Machine-learning estimates, not calculations

With ML-estimated HSE06, we obtain for the yttrium–vacancy pair moving on the silicon sublattice in 3C-silicon carbide (q = 0) a migration barrier of 5.41 eV.